ML-r2SCAN+rVV10 with HSE06 band edges predicts that Fm-3m LiCl(100) on F-43m AlSb(110) has a valence offset (film less substrate) of -3.93 eV.
ML-DFT-HSE06 predicts that PtRb6Te2 in No. 156 has a predicted band gap of 2.47 eV.